Task: estimate the ML-DFT-r2SCAN result for paired Rh-on-Al and Al-on-Rh antisites in rhombohedral RhAlSr3O6 (space group #167) (charge: 0).
Answer: energy to exchange two nearby atoms 1.3 eV

Q: What does ML-DFT-r2SCAN give for As and V on each other's sites in V4As3 (space group C2/m) (charge: 0)?
A: The energy to exchange two nearby atoms is 4.9 eV.

Q: What does ML-DFT-r2SCAN give for Sc and Al on each other's sites in ScBe9Al3 (space group I4/mcm) (charge: 0)?
A: The energy to exchange two nearby atoms is 2.0 eV.

Task: estimate the ML-DFT-r2SCAN result for paired Si-on-Zn and Zn-on-Si antisites in rhombohedral ZnSiO3 (zinc metasilicate) (space group #161) (charge: 0).
Answer: energy to exchange two nearby atoms 2.1 eV

Q: What does ML-DFT-r2SCAN give for Ga and Si on each other's sites in Mg3Ga3TaSi2O14 (space group Cc) (charge: 0)?
A: The energy to exchange two nearby atoms is 0.9 eV.

Task: estimate the ML-r2SCAN+rVV10 result for O and Se on each other's sites in WSeO (space group P-3m1) (charge: 0).
Answer: energy to exchange two nearby atoms 1.1 eV

Task: estimate the ML-DFT-r2SCAN result for Cu and In on each other's sites in BaCuInF7 (space group C2/c) (charge: 0).
Answer: energy to exchange two nearby atoms 0.5 eV

Q: What does ML-DFT-r2SCAN give for paired Zn-on-Pd and Pd-on-Zn antisites in hexagonal ZnPdDy (space group #189) (charge: 0)?
A: The energy to exchange two nearby atoms is 0.8 eV.

Task: estimate the ML-DFT-r2SCAN result for paired Ta-on-Si and Si-on-Ta antisites in trigonal AlTa4Si (space group #156) (charge: 0).
Answer: energy to exchange two nearby atoms 1.8 eV

Q: What does ML-DFT-r2SCAN give for paired Ga-on-Zn and Zn-on-Ga antisites in orthorhombic Zn12Ga3Ti (space group #44) (charge: 0)?
A: The energy to exchange two nearby atoms is -0.1 eV.

Task: estimate the ML-DFT-r2SCAN result for Ge and Ni on each other's sites in TaNiGe (space group Pnma) (charge: 0).
Answer: energy to exchange two nearby atoms 2.2 eV

Task: estimate the ML-r2SCAN+U result for paired Na-on-Cr and Cr-on-Na antisites in triclinic CrNa4O5 (space group #1) (charge: 0).
Answer: energy to exchange two nearby atoms 3.2 eV

Task: estimate the ML-DFT-r2SCAN result for Sb and Y on each other's sites in SrRh6Y3Sb (space group Fmm2) (charge: 0).
Answer: energy to exchange two nearby atoms 1.6 eV

Task: estimate the ML-DFT-r2SCAN result for paired Mg-on-Sm and Sm-on-Mg antisites in monoclinic Pt2Mg3Sm4 (space group #10) (charge: 0).
Answer: energy to exchange two nearby atoms 0.9 eV

Task: estimate the ML-r2SCAN+rVV10 result for Ge and Te on each other's sites in ZrGeTe (space group P4/nmm) (charge: 0).
Answer: energy to exchange two nearby atoms 2.6 eV

Task: estimate the ML-DFT-r2SCAN result for Ti and Ce on each other's sites in Ba2CeTiO6 (space group Fm-3m) (charge: 0).
Answer: energy to exchange two nearby atoms 1.4 eV

Q: What does ML-DFT-r2SCAN give for paired Pt-on-Zr and Zr-on-Pt antisites in tetragonal Zr5GePt (space group #86) (charge: 0)?
A: The energy to exchange two nearby atoms is 2.0 eV.

Task: estimate the ML-DFT-r2SCAN result for paired Cr-on-Ag and Ag-on-Cr antisites in tetragonal Ag2Cr2Ni (space group #139) (charge: 0).
Answer: energy to exchange two nearby atoms 0.9 eV

Q: What does ML-DFT-r2SCAN give for paired Ca-on-Ag and Ag-on-Ca antisites in trigonal ZnAg2CaF8 (space group #149) (charge: 0)?
A: The energy to exchange two nearby atoms is 0.5 eV.

Q: What does ML-DFT-r2SCAN give for Mg and Si on each other's sites in MgVSiO4 (space group P4122) (charge: 0)?
A: The energy to exchange two nearby atoms is 1.8 eV.

Task: estimate the ML-DFT-r2SCAN result for Yb and Ge on each other's sites in Yb2InGe2 (space group P4/mbm) (charge: 0).
Answer: energy to exchange two nearby atoms 3.0 eV

Task: estimate the ML-DFT-r2SCAN result for paired Tl-on-Sr and Sr-on-Tl antisites in orthorhombic Tl2Sr2O5 (space group #46) (charge: 0).
Answer: energy to exchange two nearby atoms 1.3 eV

Q: What does ML-DFT-r2SCAN give for paired Ga-on-Zn and Zn-on-Ga antisites in cubic ZnGa2O4 (zinc gallate) (space group #227) (charge: 0)?
A: The energy to exchange two nearby atoms is 0.6 eV.

Q: What does ML-r2SCAN+U give for paired Ca-on-Na and Na-on-Ca antisites in tetragonal CrCaNa2F8 (space group #119) (charge: 0)?
A: The energy to exchange two nearby atoms is 0.3 eV.